Properties predicted by machine learning.

When amorphous Ta₇₇P₁₈Nb₅ is calculated with ML-r2SCAN meta-GGA (remark: a learned potential made the glass), the formation energy is -0.23 eV/atom.
When a neutral S monovacancy in La₆PtS₅ (C2/m) (S-rich conditions) is calculated with ML-r2SCAN+rVV10, the defect formation energy is 5.31 eV.
We ran ML-r2SCAN meta-GGA on MgV2Pd8 (C2/m) and found that its estimated band gap is 0.00 eV.
We ran ML-r2SCAN with HSE06 band edges on a Nb-on-Ti substitution in BaTiN₂ (P4/nmm) (remark: further charges may be stable) and found that its transition level above valence band (+1/0) is 1.89 eV.
When LiLa2NbO6 (P21/c) is calculated with ML-r2SCAN meta-GGA, the static permittivity is 35.6.
When La4ZnCu4Si2Ge (Cmm2) is calculated with ML-r2SCAN meta-GGA, the plasma frequency is 2.30 eV.
We ran ML-r2SCAN+rVV10 with HSE06 band edges on P6/mmm ThNi2(10-11) on Fd-3m C(100) (remark: this method failed a lab check) and found that its electron barrier is 4.32 eV.
We ran ML-r2SCAN meta-GGA on a neutral Ge monovacancy in Ni₃Ga₃Ge₂SbO₁₄ (P321) (Ge-rich conditions) and found that its defect formation energy is 9.05 eV.
When amorphous Al54Sb46 oxide is calculated with an ML model of a learned potential, the density is 3.94 g/cm³.
When KRbSn2Te3 (C2) is calculated with ML-r2SCAN+rVV10, the energy of formation is -0.70 eV per atom.
When the (211) surface of Re3Ga (Pm-3n) is calculated with ML-DFT (PBEsol), the surface energy is 2.25 J/m².
When amorphous Zn42W31Ga16Sr11 oxide is calculated with ML-r2SCAN+rVV10 (remark: a learned potential made the glass), the density is 5.75 g/cm³.
When Cs2Cr3SeO5 (Pnma) is calculated with ML-GW (G0W0 from r2SCAN), the estimated band gap is 2.64 eV.
We ran ML-r2SCAN+rVV10 with HSE06 band edges on a Hg monovacancy in Ag₂HgGeSe₂S₂ (Cm) (optimal growth conditions for forming the defect) (remark: further charges may be stable) and found that its formation energy with Fermi level in mid gap is 1.07 eV.
We ran ML-r2SCAN meta-GGA on the (Ag_Al + Al_Ag) defect complex in AgAlLu₂S₄ (I4̄) (charge: 0) and found that its energy to exchange two nearby atoms is 1.07 eV.
We ran ML-HSE06 hybrid DFT on CsMgBeClF4 (R3m) and found that its estimated band gap is 7.30 eV.
We ran ML-r2SCAN meta-GGA on AgSe (P6₃/mmc) and found that its bulk modulus is 58 GPa.
When RuGe₂ (R3̄m) is calculated with ML-DFT (PBEsol), the shear modulus is 41.8 GPa.
When K₃Np₂PaPt₂O₁₂ (C2/m) is calculated with ML-r2SCAN meta-GGA, the bulk modulus is 119 GPa.
We ran ML-r2SCAN meta-GGA on the interface between ScPd₂Ga and InGaP₂(001) and found that its interface energy is 0.31 J/m².
When ScO_x-inserted amorphous SiO₂/HfO₂ is calculated with ML-r2SCAN meta-GGA (remark: a learned potential made the glass; this method failed a lab check; the HfO2 is largely crystalline), the threshold shift is -0.118 V.
We ran ML-r2SCAN meta-GGA on Pt₈Cu₄B (Fd3̄m) and found that its mean linear thermal expansion at 300 K is 10.5 ppm/K.
When Sc₂AlTi₂ (R3̄m) is calculated with ML-r2SCAN meta-GGA, the energy of formation is -0.15 eV per atom.
We ran ML-RPBE on the Ca₇Sn₃O₂(010) surface (Cmmm) and found that its adsorption energy of Cl by RPBE is -1.91 eV.
When the (111) surface of CaLu2ZrSb6S14 (C2/m) (from the bulk band edges) is calculated with ML-HSE06 hybrid DFT, the ionization potential is 5.43 eV.
When AlCdGaS₄ (P1̄) is calculated with ML-r2SCANh, the static permittivity is 7.8.
We ran ML-r2SCAN meta-GGA on the V₂Au₃N(101̄0) surface (P3̄m1) and found that its work function is 4.76 eV.
We ran an ML model of a dielectric-dependent hybrid + SOC on the interface of KTaO₃ with SrGeO₃ on SrTiO₃(001) (remark: this method failed a lab check) and found that its electron barrier from the first layer into the second is -1.34 eV.
We ran ML-r2SCAN meta-GGA on amorphous SiO2/HfO2 with an oxide layer of 50% Mg and 50% Lu (remark: a learned potential made the glass; this method failed a lab check; the HfO2 is largely crystalline) and found that its threshold shift is -0.283 V.
We ran ML-HSE06 hybrid DFT on La₃BeBiS₇ (P6₃) and found that its electronic permittivity is 6.94.
When the face-centered cubic zinc(311) surface is calculated with ML-RPBE, the adsorption energy of H by RPBE is 0.50 eV.
When LuFe2Hf2Be (Cmmm) is calculated with ML-r2SCAN meta-GGA, the resistivity at 300 K is 39.8 μΩ cm.